monoclinic LiV3W2Se2O18 (001) surface [C2, no. 5] by ML-r2SCAN -> occupied surface-state energy referenced to the valence band top 0.133 eV
PdCu2In8 [Imm2] by ML-r2SCAN -> plasma frequency along the direction where it is highest 6.65 eV
Ba3P2F4 [C222] by ML-r2SCAN -> electron-polaron binding energy Eb 110 meV
trigonal CdZnSnBiSbTe [P3m1, no. 156] by ML-r²SCAN+rVV10 -> lowest-energy plasmon 13.0 eV
rhombohedral Tl3SbS3 [R3m, no. 160], H at an interstitial site, in the growth that favours it most by ML-r²SCAN+rVV10 with HSE06 band edges (remark: further charges may be stable) -> formation energy (charge -1, Fermi level at VBM) 2.87 eV
NbCuAl2 [P4/mmm] by ML-r2SCAN -> reflectivity at the dip wavelength 41.1 %
orthorhombic Sc2Si2Ir2PtO [Pmmm, no. 47] by ML-r2SCAN -> 44 component of the elastic stiffness tensor in Voigt notation 83.1 GPa
SrPt4Zn6 [P-6m2] by ML-r2SCAN -> 33 component of the elastic stiffness tensor in Voigt notation 166 GPa
orthorhombic Ta2Ni8P3Ru4 [Amm2, no. 38] by ML-r2SCAN -> imaginary part of the interband dielectric function at 1.5 eV 36.7
BaCoMg3 [I4mm] by ML-r2SCAN -> resistivity–mean free path product along the best axis 23.8 ×10⁻¹⁶ Ω m²
orthorhombic ScCrO4 [Cmcm, no. 63], at 300 K by ML-r²SCAN+U -> heat-capacity-weighted mean anharmonic linewidth relative to frequency (%) 1.91
monoclinic Sr2TeO5 [C2/c, no. 15] by ML-r²SCAN shifted to the HSE06 gap -> predicted onset–gap separation (E_onset − E_gap) 0.595 eV
monoclinic CsCaO2Br [P2_1/m, no. 11] by ML-r²SCAN + SOC -> valence-band spin-splitting coefficient α 0.0000 eV Å
monoclinic Ce2Hg2Au2S2O13 [C2/m, no. 12] by ML-r2SCAN -> E(next same-spin CB) − E(lowest CB) 0.06 eV
monoclinic In5Ca [C2/m, no. 12] by ML-r2SCAN -> total magnetic moment per atom 0.000 μB/atom
trigonal HgAlSiAs3 [P3m1, no. 156] by ML-r²SCAN+rVV10 -> N(EF) 0.075 per eV per atom